Estimates, from a fitted model

// SrP2SiO8: ML-estimated index of refraction is 1.6